Estimates, from a fitted model

Columns: ML-estimated static dielectric constant; ML-estimated bulk modulus [GPa]; ML-estimated characteristic Debye temperature [K]; ML-estimated formation enthalpy [eV/atom]
CaW₀.₉₇Mo₀.₀₃O₄ = 10.6 80 340 -2.79
Sr2ZnPb2O7 (space group P-421m) = 17.1 110 310 -1.91
Tb₂Ta₃TiAlO₁₄ = 24.8 170 450 -3.39
BeAs₂ = 11.8 71 420 -0.25
Eu₇Se₂Br₆O₈ = 10.8 55 230 -2.76
MgO4P = 6.6 110 690 -2.81
Sr₀.₂₅Li₀.₃₇₅La₀.₃₇₅Ti₀.₉Te₀.₁O₃ (space group Pm3̄m) = 117 140 530 -3.25
Ba₃Br₂O₂ = 12.3 40 190 -2.89